Surrogate-model predictions

formula; case; method; result
ferroelectric orthorhombic HfO₂; complex formed by K at the Hf position and Hf on the O site; surrogate HSE06; binding energy Eb (> 0 is attractive) for (Hf_O–K_Hf)⁻³ formed from Hf_O⁰ + K_Hf⁻³ 1.09 eV
α-GaN; complex formed by Zr at the Ga position and Fe at the Ga position; ML-HSE06; binding energy Eb (> 0 is attractive) for (Fe_Ga–Zr_Ga)⁺¹ formed from Fe_Ga⁰ + Zr_Ga⁺¹ 0.09 eV
sapphire (Al₂O₃); complex formed by a Fe interstitial and Ta at the Al position; ML-estimated HSE06; binding energy Eb (> 0 is attractive) for (Ta_Al–Feᵢ)⁺⁵ formed from Ta_Al⁺² + Feᵢ⁺³ -2.1 eV
diamond cubic Si; complex formed by substitutional P and substitutional I; estimated HSE06; binding energy Eb (> 0 is attractive) for Fermi energy at the conduction band edge 1.11 eV